Estimates for ideal, clean interfaces

- RuAl(110) on KMgF3(110) (cubic perovskite structure): ML-r²SCAN+rVV10 (remark: this method failed a lab check: a work of adhesion's change between two substrates) work of separation (WoS) 0.56 J/m^2
- cubic CuAu₃(100) grown on cubic Sc₃InN(100): ML-r²SCAN+rVV10 work of interfacial separation 3.01 J/m^2
- cubic PbS(110) grown on hexagonal Al₅C₃N(0001): ML-r²SCAN+rVV10 work of interfacial separation 0.72 J/m^2
- tetragonal NbRu(101) grown on trigonal GeO₂(101̄1): ML-r²SCAN+rVV10 (remark: this method failed a lab check: work of separation) work of interfacial separation 3.08 J/m^2
- trigonal MgO₂H₂(0001) grown on trigonal Li₂CeP₂(0001): ML-r²SCAN+rVV10 work of interfacial separation 0.48 J/m^2
- cubic RbGeI₃(110) grown on cubic RbF(100): ML-r²SCAN+rVV10 work of interfacial separation 0.13 J/m^2
- cubic BaZrO₃(100) grown on rhombohedral RbHoS₂(0001): ML-r²SCAN+rVV10 work of interfacial separation 0.38 J/m^2
- Pd(001)/YB₂(101̄1) (aluminium diboride structure) interface: ML-r²SCAN+rVV10 (remark: this method has passed no lab check, and failed one on pairs that react) work of separation (WoS) 3.83 J/m^2
- orthorhombic BaPd(010) grown on tetragonal In(001): ML-r²SCAN+rVV10 work of interfacial separation 1.26 J/m^2
- R-3m Sb(0001) on Fm-3m BaO(100): ML-r²SCAN+rVV10 (remark: this method failed a lab check: work of separation) work of interfacial separation 0.36 J/m^2
- P63/mmc Sr(0001) on R-3m YOF(0001): ML-r²SCAN+rVV10 (remark: this method failed a lab check: work of separation) work of interfacial separation 0.46 J/m^2
- cubic LaS(100) grown on rhombohedral KTbS₂(0001): ML-r²SCAN+rVV10 (remark: this method failed a lab check: work of separation) work of interfacial separation 0.24 J/m^2
- orthorhombic Ca₃AsN(110) grown on cubic K₂PdCl₆(111): ML-r²SCAN+rVV10 work of interfacial separation 1.69 J/m^2
- cubic ThRh₃(100) grown on tetragonal TaO₂(100): ML-r²SCAN+rVV10 work of interfacial separation 2.19 J/m^2
- R-3m LiPb(10-11) on P63/mmc Os(0001): ML-r²SCAN+rVV10 work of interfacial separation 2.42 J/m^2
- hexagonal Be(0001) grown on cubic NaCl(100): ML-r²SCAN+rVV10 (remark: this method failed a lab check: work of separation) work of interfacial separation 0.3 J/m^2
- W(110) [Im3̄m] grown on orthorhombic PtSi(101): ML-r²SCAN+rVV10 work of interfacial separation 4.13 J/m^2
- orthorhombic BaTiO₃(010) grown on monoclinic ZrMo₂O₈(001): ML-r²SCAN+rVV10 work of interfacial separation 1.12 J/m^2
- cubic Ir(110) grown on cubic MgPd(100): ML-r²SCAN+rVV10 work of interfacial separation 3.83 J/m^2
- Ba(110)/MgWO₄(010) (wolframite structure) interface: ML-r²SCAN+rVV10 (remark: this method failed a lab check: a work of adhesion's change between two substrates) work of separation (WoS) 1.07 J/m^2
- cubic HfRu(110) grown on tetragonal ZnGeP₂(110): ML-r²SCAN+rVV10 (remark: this method failed a lab check: work of separation) work of interfacial separation 2.9 J/m^2
- P63/mmc CuScO2(10-10) on P63/mmc ScAl3C3(0001): ML-r²SCAN+rVV10 work of interfacial separation 1.54 J/m^2
- rhombohedral LiPb(101̄1) grown on cubic Pd₁₃Te₃(100): ML-r²SCAN+rVV10 work of interfacial separation 2.32 J/m^2
- Fm-3m LaMg3(110) on P4/mbm Nb3B2(110): ML-r²SCAN+rVV10 work of interfacial separation 3.32 J/m^2
- Fm-3m VN(100) on Pnma ZrPtGe(001): ML-r²SCAN+rVV10 work of interfacial separation 1.73 J/m^2
- monoclinic Lu₂WO₆(100) grown on orthorhombic ZrO₂(210): ML-r²SCAN+rVV10 work of interfacial separation 1.88 J/m^2
- cubic Ti₃AlC(111) grown on trigonal Mg₄Nb₂O₉(0001): ML-r²SCAN+rVV10 (remark: this method failed a lab check: work of separation) work of interfacial separation 2.34 J/m^2
- CoAl(110)/TiO2-terminated SrTiO₃(001) (cubic perovskite structure) interface: ML-r²SCAN+rVV10 (remark: this method failed a lab check: a work of adhesion's change between two substrates) work of separation (WoS) 1.48 J/m^2
- P2/c ScTaO4(110) on F-43m AlSb(110): ML-r²SCAN+rVV10 work of interfacial separation 0.82 J/m^2
- cubic ScAl₃(110) grown on rhombohedral BaTiF₆(011̄2): ML-r²SCAN+rVV10 (remark: this method failed a lab check: work of separation) work of interfacial separation 0.94 J/m^2
- Pnnm PtGe2(010) on Pnma Nb2C(011): ML-r²SCAN+rVV10 work of interfacial separation 2.84 J/m^2
- hexagonal Ti₂InN(0001) grown on cubic Ag(111): ML-r²SCAN+rVV10 work of interfacial separation 3.36 J/m^2